Surrogate-model predictions

compound  space group  system  theory  migration barrier [eV]
hafnium orthosilicate (HfSiO₄)  I4₁/amd, no. 141  ruthenium hopping between interstitial positions, zircon-type, triply positive  ML-estimated HSE06 hybrid DFT  1.46
zinc(II) selenide (ZnSe)  F-43m, no. 216  sulfur–vacancy pair moving on the selenium sublattice, zinc-blende, doubly positive  surrogate r2SCAN meta-GGA  1.57
HfO2  P21/c  In migration by the interstitial mechanism, monoclinic, charge +1  ML-r2SCAN meta-GGA  2.17
Au  Fm-3m  Zn migration by the vacancy mechanism, fcc, on Au's site, paired with a vacancy of Au  estimated r2SCAN meta-GGA  0.48
magnesia (MgO)  Fm-3m, no. 225  phosphorus hopping between interstitial positions, rock-salt, net charge +5  surrogate HSE06 hybrid DFT  3.23
zirconium dioxide (ZrO₂)  P2₁/c, no. 14  iron hopping between interstitial positions, monoclinic, singly positive  estimated r2SCAN meta-GGA  2.7
ZnO  P63mc  Ti migration by the vacancy mechanism, wurtzite, on Zn's site, paired with a vacancy of Zn, charge -1  ML-HSE06 hybrid DFT  1.43
copper(I) oxide (Cu₂O)  Pn-3m, no. 224  phosphorus hopping between interstitial positions, cuprite, net charge +5  surrogate r2SCAN meta-GGA  1.67
CaF2  Fm-3m  La migration by the interstitial mechanism, fluorite-type, charge +3  ML-estimated r2SCAN meta-GGA  3.03
ZnS  F-43m  Nb migration by the interstitial mechanism, zinc-blende, charge +1  ML-estimated r2SCAN meta-GGA  1.18
GaAs  F-43m  Ta migration by the interstitial mechanism, zinc-blende, charge +2  surrogate HSE06 hybrid DFT  1.98
lithium tantalate (LiTaO₃)  R3c, no. 161  tungsten hopping between interstitial positions, rhombohedral, doubly positive  ML-predicted r2SCAN meta-GGA  2.05
silicon carbide (SiC)  P6₃mc, no. 186  arsenic hopping between interstitial positions, 4H, doubly positive  ML-predicted HSE06 hybrid DFT  2.05
disilicon dinitride oxide (Si₂N₂O)  Cmc2₁, no. 36  tin hopping between interstitial positions, orthorhombic, net charge 0  estimated r2SCAN meta-GGA  0.83
ZnTe  F-43m  Sb migration by the interstitial mechanism, zinc-blende, charge +2  ML-r2SCAN meta-GGA  0.98
Ta  Im-3m  S migration by the vacancy mechanism, bcc, on Ta's site, paired with a vacancy of Ta  ML-r2SCAN meta-GGA  1.09